Pb3W5Se3 (space group P63/mcm) was studied in ML-r²SCAN, where its lattice vibrational free energy at 200 K equals -8 meV per atom.

mullite-type Bi2Fe2Ga2O9 (at 300 K) was studied in ML-r²SCAN+U, where its phonon thermal diffusivity D_ph equals 1.9 mm²/s.